Machine-learning estimates for known or invented materials (not first-principles results):

Mg2CuGa3 in Pmm2, neutral Ga vacancy, Ga-rich
functional: ML-r2SCAN
defect formation energy: 0.39 eV

SrGa2O4 in Pnma, neutral O vacancy, O-rich
functional: ML-r2SCAN
defect formation energy: 5.45 eV

ZnCoFeV in F-43m, neutral vacant Co site, Co-rich
functional: ML-r2SCAN
defect formation energy: 1.25 eV

CdMn2GeTeSe3 in Cm, neutral vacant Mn site, Mn-rich
functional: ML-r2SCAN
defect formation energy: 1.87 eV

Co5Mg12Ba2 in R-3m, neutral vacant Mg site, Mg-rich
functional: ML-r2SCAN
defect formation energy: 0.79 eV

Nd2Si2P8O27 in P21/c, neutral vacant O site, O-rich
functional: ML-r2SCAN
defect formation energy: 3.87 eV

ordered HgSe0.5S0.5 in P3m1, neutral vacant Se site, Se-rich
functional: ML-r2SCAN+rVV10
defect formation energy: 1.17 eV

RuZr3O8 in Immm, neutral vacant O site, O-rich
functional: ML-r2SCAN
defect formation energy: 4.27 eV

CoSi2Se4 in Imma, neutral vacant Si site, Si-rich
functional: ML-r2SCAN
defect formation energy: 0.08 eV

TiCu2F6 in P42/mnm, neutral vacant Cu site, Cu-rich
functional: ML-r2SCAN
defect formation energy: -0.29 eV

AgMn2GaS4 in I-42m, neutral Mn vacancy, Mn-rich
functional: ML-r2SCAN
defect formation energy: 3.78 eV

PtNi4Pa in F-43m, neutral vacant Ni site, Ni-rich
functional: ML-r2SCAN
defect formation energy: 1.14 eV

K7Au3O2 in I4/mmm, neutral K vacancy, K-rich
functional: ML-r2SCAN
defect formation energy: 1.47 eV

Pd2Ru3B2 in Cmmm, neutral vacant B site, B-rich
functional: ML-r2SCAN
defect formation energy: 1.12 eV

SnTi3Eu2Sr4O14 in Cmce, neutral vacant Ti site, Ti-rich
functional: ML-r2SCAN
defect formation energy: 6.12 eV

MnMg2SrN4 in Pmn21, neutral vacant N site, N-rich
functional: ML-r2SCAN
defect formation energy: 1.36 eV